Approximate values: calculated results with some random noise added.

Estimated unrelaxed work of separation for a Ni(111) contact to ZrS3 monolayer (remark: the sheet didn't stay whole) (approximate r²SCAN+rVV10): 2.2 J/m².
Within approximate r2SCAN meta-GGA, the free energy of segregation to grain boundaries for Ca in the Ru matrix (T = 600 K) comes to -0.76 eV.
The approximate r2SCAN meta-GGA result for the lowest energy found relative to the nearest pair (charge 0, 3.76 Å apart) of F on the O site next to B on the Si site in sinoite (Si2N2O) is about 2.08 eV.
For a system consisting of Ru (11-23) GB structure 2 with S_i at site 1, the approximate r2SCAN meta-GGA segregation energy per defect is about -2.8 eV.
For interstitial lithium at the interface of Si0.5Ge0.5 grown on (001)-oriented silicon (1.69×10¹⁴ per cm²) (remark: the alloy is an ordered stand-in), approximate r2SCAN meta-GGA gives the energy relative to the main interface site (as an interstitial, in the interior of Si) as 0.09 eV.
Q: What is the approximate r2SCAN meta-GGA shift of the band offsets (Al0.25Ga0.75As less GaAs) for In substituting for Al or Ga at the Al0.25Ga0.75As/GaAs(001) interface (1.56×10¹⁴ per cm²)? A: 0.00 eV.
Approximate PBE0 predicts the binding energy (positive if they attract) (Al_Hf(-1) + Lu_Hf(-1) → Al_Hf–Lu_Hf(-2)) for Lu on the Hf site next to Al on the Hf site in monoclinic HfO2 (P2_1/c, #14) to be -0.12 eV.
The short answer is that the approximate r2SCAN meta-GGA segregation energy at the deepest site for S in the Al matrix (T = 600 K) is about -1.24 eV.
In approximate r²SCAN+rVV10 with HSE06 band edges, the hole barrier associated with the cubic VN(100)/hexagonal BN(0001) contact (remark: this method failed a lab check: a barrier's change between two metals on one substrate) is 3.29 eV.
The approximate r2SCAN meta-GGA result for the lowest energy found relative to the nearest pair (charge +2, 3.92 Å apart) of F on O's site next to F on O's site in β-Ga2O3 (C2/m) is 0.01 eV.
In the approximate r2SCAN meta-GGA description of H at an interstitial site next to C on the N site in wurtzite AlN (P6_3mc, #186), the transition level above valence band (0/-2) is 3.8 eV.
Approximate PBE0 puts the binding energy (positive if they attract) (Sc_Hf(0) + W_Hf(+2) → Sc_Hf–W_Hf(+2)) for Sc on Hf's site next to W on Hf's site in monoclinic HfO2 (P21/c) at 0.36 eV.
The approximate r²SCAN+rVV10 with HSE06 band edges functional places the electron barrier from the lower sheet into the upper for a bilayer with WSeS on top of PtTe2 at about 0.13 eV.
For reference, the approximate HSE06 hybrid DFT binding energy (positive if they attract) (Fermi level at mid-gap) for P on C's site next to interstitial C in C (Fd-3m) (remark: the host may rearrange around P_C–C_i(-1)) is 2.3 eV.
Using approximate r2SCAN meta-GGA, we find that the solute-vacancy binding energy (positive if they attract) for vacancy-assisted diffusion of substitutional Cu on W sites in cubic W (Im-3m, #229, bcc) is 0.28 eV.
Checked the approximate r²SCAN+rVV10 work of separation for a tetragonal CuGaS2(110)/SiC(110) [F-43m] junction and got about 1.21 J/m².
